## Ba2In2O5 in Ima2, interstitial In
ML-r2SCAN with HSE06 band edges results
remark: further charges may be stable
(+/0) thermodynamic transition level above the valence band edge: 2.12 eV

## BaSrAg2Te2F2 in P4mm, O on F's site
ML-DFT-HSE06 results
remark: further charges may be stable
(0/-) thermodynamic transition level above the valence band edge: 0.03 eV

## Hg3Sb2As4 in P43212
ML-r2SCAN+rVV10 results
estimated energy band gap: 0.48 eV

## BL MnPS3
ML-r2SCAN+rVV10 results
remark: this method failed a lab check
work of separation: 0.247 J m-2